Estimated by a model fitted to DFT

Cmcm YGe(001) on Fddd BaAu2P4(001) by surrogate r²SCAN+rVV10 (remark: this method failed a lab check: work of separation) → work of separation per unit area 1.8 J m-2
Ag(111)/Sn-terminated Ti2SnC(0001) interface by surrogate r²SCAN+rVV10 (remark: this method has passed no lab check, and failed one on pairs that react) → interface separation energy 1.8 J m-2